formula  space group  case  theory  remark  result
C4H14I2N2NiO6  P2_1/c, no. 14  -  ML-HSE  -  predicted band gap 4.5 eV
HfZn7Te10Se14  Pm  -  ML-r2SCAN+rVV10  -  formation energy -0.4 eV per atom
Ca3CoInPrRe  R3m, no. 160  -  ML-r2SCAN, quasi-harmonic to first order  -  α_V/3 at 300 K (r2SCAN) 13 ppm/K
AsBiCK2O7  P2_1/m, no. 11  -  ML-r²SCAN  -  predicted band gap 4.1 eV
a-Se-As-Si (28 at.% As and 17 at.% Si, balance Se)  -  -  ML-r2SCAN with HSE06's shift  a learned potential made the glass; this method failed a lab check  predicted E_g (Tauc) 1.8 eV
AlCa3InLu3Se8  P-1, no. 2  V_Al migration, ion charge: 2, path: the easiest  ML-r2SCAN+rVV10 on a learned potential's paths  -  activation energy for migration 1.7 eV
AgMnS2  C2/m, no. 12  -  ML-HSE  -  predicted band gap 0.4 eV
film of orthorhombic InGaN2(110) [wurtzite (10-10)] on trigonal SrSb2O6(10-11)  -  -  ML-r2SCAN+rVV10 with HSE06 band edges  -  E_v(InGaN2) - E_v(SrSb2O6) 2.6 eV